Surrogate-model predictions

wurtzite AlN in P63mc, O_i-O_i pair | surrogate HSE06 | binding energy (attraction positive) for O_i(-2) + O_i(0) → O_i–O_i(-2): 1.28 eV
α-quartz SiO2 in P3221, single Ag atom replacing Si as a nearest neighbour of Ca at a site normally held by Si | ML-estimated HSE06 | binding energy (attraction positive) for Ag_Si(-1) + Ca_Si(-2) → Ag_Si–Ca_Si(-3): 0.07 eV